Output of a DFT surrogate for known or invented materials:

RuPdGa2 (space group No. 123), neutral Ru vacancy, Ru-rich / ML-DFT (r2SCAN) / defect formation enthalpy ΔH_f: 0.63 eV